Calculated results with some random noise added

approximate hybrid DFT (HSE06) predicts that an oxygen-site vacancy next to a hydrogen interstitial in monoclinic zirconium oxide has a transition level below conduction band (-1/-2) of -0.09 eV.